Surrogate-model predictions

surrogate r2SCAN+rVV10 run on LiPd (0001) on a calcium (111) substrate finished: work of separation = 2.8 J/m²
surrogate r2SCAN+rVV10 run on hexagonal yttrium disilicide (11-20) on a hexagonal cadmium sulfide (0001)A substrate (remark: this method failed a lab check: work of separation) finished: work of separation = 1.41 J/m²
surrogate r2SCAN+rVV10 run on YbHg (110) on an yttrium antimonide (100) substrate finished: work of separation = 1.25 J/m²
surrogate r2SCAN+rVV10 run on P63/mmc Tm(10-11) on P63/mmc Hf(0001) finished: work of separation = 2.89 J/m²
surrogate r2SCAN+rVV10 run on YRh2 (111) on a HfPdSn (100) substrate (remark: this method failed a lab check: work of separation) finished: work of separation = 3.24 J/m²
surrogate r2SCAN+rVV10 run on hexagonal carbon (0001) on a Si2CN4 (100) substrate (remark: this method failed a lab check: work of separation) finished: work of separation = 0.32 J/m²
surrogate r2SCAN+rVV10 run on vanadium aluminum carbide (0001) on a zirconium digermanide (001) substrate finished: work of separation = 3.96 J/m²
surrogate r2SCAN+rVV10 run on I4/mmm TiAl3(101) on I41/a HfGeO4(001) (remark: this method failed a lab check: work of separation) finished: work of separation = 2.21 J/m²
surrogate r2SCAN+rVV10 run on KDyS2 (10-14) on a tetragonal barium titanate (210) substrate finished: work of separation = 1.38 J/m²
surrogate r2SCAN+rVV10 run on NbRu (110) on a Pt2Si3 (0001) substrate finished: work of separation = 4.05 J/m²
surrogate r2SCAN+rVV10 run on barium tungstate (101) on a calcium orthovanadate (100) substrate finished: work of separation = 0.99 J/m²
surrogate r2SCAN+rVV10 run on CoPt (001) on a NdCd (110) substrate finished: work of separation = 3.64 J/m²
surrogate r2SCAN+rVV10 run on Fm-3m NaF(100) on R-3m SmSI(0001) finished: work of separation = 0.19 J/m²
surrogate r2SCAN+rVV10 run on titanium nitride (100) on a Cu6Sn5 (110) substrate finished: work of separation = 1.25 J/m²
surrogate r2SCAN+rVV10 run on scandium aluminate (110) on an yttrium oxyfluoride (0001) substrate finished: work of separation = 0.76 J/m²
surrogate r2SCAN+rVV10 run on erbium arsenide (100) on a rhombohedral copper aluminum oxide (01-12) substrate (remark: this method failed a lab check: work of separation) finished: work of separation = 0.89 J/m²
surrogate r2SCAN+rVV10 run on Au(111) on C-ended Ti3AlC(111) (antiperovskite structure) (remark: this method has passed no lab check, and failed one on pairs that react) finished: work of separation = 2.55 J/m²
surrogate r2SCAN+rVV10 run on diplatinum silicide (112) on a niobium-tin (100) substrate finished: work of separation = 3.68 J/m²
surrogate r2SCAN+rVV10 run on lithium (110) on a hexagonal cobalt (10-11) substrate finished: work of separation = 2.36 J/m²
surrogate r2SCAN+rVV10 run on F-43m AlP(110) on I41/a CaMoO4(101) finished: work of separation = 0.57 J/m²
surrogate r2SCAN+rVV10 run on Cmcm BaPd(010) on Fm-3m Rh(110) finished: work of separation = 2.14 J/m²
surrogate r2SCAN+rVV10 run on strontium (111) coating on Ta-terminated tantalum diboride (0001) (aluminium diboride structure) (remark: this method has passed no lab check, and failed one on pairs that react) finished: work of separation = 1.99 J/m²
surrogate r2SCAN+rVV10 run on GeAsSe (001) on a tantalum oxynitride (100) substrate finished: work of separation = 0.33 J/m²
surrogate r2SCAN+rVV10 run on divanadium carbide (110) on a hexagonal lanthanum (0001) substrate finished: work of separation = 2.84 J/m²